Formula & Symmetry & System & Theory & Remark & Result \\
\hline
BaMgZnS₃ (barium magnesium zinc sulfide) & Cmcm & - & ML-r2SCAN+rVV10 & - & static dielectric constant ε_0 14.4 \\
Im-3m Nb(110) on I-4 ZnGa2S4(100) & - & - & ML-r2SCAN+rVV10 & this method failed a lab check & work per unit area to separate the interface into two free surfaces 2.38 J m⁻² \\
Ba1 F1 La1 Se2 & P4/nmm & - & ML-HSE06 & - & estimated energy band gap 1.35 eV \\
Pd-Pt-Ag compound Pd₅Pt₂Ag₂ & P1̄ & (12̄2) surface & ML-PBEsol & - & surface energy γ 1.58 J m⁻² \\
Tl2S3 & Ia-3 & - & ML-HSE06 & - & estimated energy band gap 0.80 eV \\
scheelite-type RbReO₄ & - & Re vacancy (Vac_{Re}) diffusion, ion charge: 3, path: the easiest & ML-r2SCAN on a learned potential's paths & - & migration energy 1.54 eV \\
LaPd₅/GaN(0001̄) & - & - & ML-r2SCAN with HSE06 band edges & this method failed a lab check & n-type barrier height 2.05 eV \\
AuGa31As8Al24 & R3m & (01-12) surface & ML-r2SCAN & - & surface energy γ 0.84 J m⁻² \\
Ta₃Sb/F-terminated diamond(110) & - & - & ML-r2SCAN with HSE06 band edges & this method failed a lab check & n-type barrier height 0.82 eV \\
B3 Co1 Ru2 Si6 Ta6 & P1 & - & ML-r2SCAN & - & average linear thermal expansion coefficient at room temperature 6.1 ppm/K \\
Sc-Mg-Ag compound ScMgAg₄ & Cmmm & - & ML-r2SCAN & - & estimated energy band gap 0.00 eV \\
BaY7Hf4In8 & P21/m & - & ML-r2SCAN & - & bulk modulus 60 GPa \\
Ca-Ag-Al compound CaAg₆Al₂ & P4/mmm & - & ML-r2SCAN & - & estimated energy band gap 0.00 eV \\
In₀.₅Al₀.₅As₀.₆₂₅Sb₀.₃₇₅/GaAs (substrate: InP(001)) & - & - & ML-HSE06 + SOC & this method failed a lab check & valence band offset ΔE_v (positive if lower in the second layer) 0.07 eV \\
K₂As₃ (potassium arsenide) & Fmmm & - & ML-r2SCAN and r2SCAN+rVV10 & - & static dielectric constant ε_0 8.1 \\
CsAlGeSe4 & Pbcm & - & ML-r2SCAN+rVV10 & - & estimated energy band gap 2.23 eV \\
K-Bi compound K₃Bi₇ & Immm & - & ML-r2SCAN+rVV10 & - & plasma frequency ω_p 4.16 eV \\
Hf-Ni-Pd compound Hf₂NiPd & C2/m & (010) surface & ML-r2SCAN & - & DFT-r2SCAN adsorption energy of atomic hydrogen -1.01 eV \\
Ge2 S5 Sr2 & P2₁/c & F_{S} & ML-r2SCAN+rVV10 with HSE06 band edges & further charges may be stable & (0/-) defect level above the top of the valence band 1.74 eV \\
Sr-Pd-In compound SrPdIn & Pnma & - & ML-r2SCAN & without LO-TO splitting & maximum zone-center phonon frequency (no LO-TO splitting) 152 cm⁻¹ \\
O32 Pb2 Si15 & P1 & - & ML-HSE06 & - & estimated energy band gap 5.92 eV \\
non-crystalline 25.6La₂O₃–40SiO₂–17.6Al₂O₃–16.8Y₂O₃ (mol%) & - & - & ML-r2SCAN & a learned potential made the glass & estimated bandgap with tail states 4.39 eV \\
In0.25Al0.25Ga0.5As/Al0.625Ga0.375As0.875Sb0.125 on GaAs(110) & - & - & ML-HSE06 + SOC & this method failed a lab check & conduction band offset ΔE_c (positive if lower in the first layer) 0.12 eV \\
GaAs₀.₁₂₅Sb₀.₈₇₅/In₀.₆₈₇₅Al₀.₃₁₂₅As₀.₈₇₅P₀.₁₂₅ (substrate: GaAs₀.₁₂₅Sb₀.₈₇₅(001)) & - & - & ML-HSE06 + SOC & this method failed a lab check & valence band offset ΔE_v (positive if lower in the second layer) 0.67 eV \\